film of Sn(100) on TaAs2(20-1) by ML-r2SCAN+rVV10 (remark: this method failed a lab check) => work of separation 1.29 J/m2
film of FeRh(111) on InSe(0001) [P63/mmc] by ML-r2SCAN+rVV10 (remark: this method failed a lab check) => work of separation 1.24 J/m2
P6/mmm ZrB2(11-20) on P4/nmm LaSF(001) by ML-r2SCAN+rVV10 (remark: this method failed a lab check) => work of separation 1.48 J/m2
film of BaAu2O4(112) on Ag2SiO3(001) by ML-r2SCAN+rVV10 (remark: this method failed a lab check) => work of separation 1.96 J/m2
film of TiN(100) on Cu2ZnGeS4(110) by ML-r2SCAN+rVV10 (remark: this method failed a lab check) => work of separation 0.96 J/m2
film of MoSi2(001) on WP2(111) by ML-r2SCAN+rVV10 (remark: this method failed a lab check) => work of separation 2.80 J/m2
film of PbBr2(100) on Si(111) by ML-r2SCAN+rVV10 (remark: this method failed a lab check) => work of separation 1.20 J/m2
film of Nb(110) on AgTaF6(110) by ML-r2SCAN+rVV10 (remark: this method failed a lab check) => work of separation 1.64 J/m2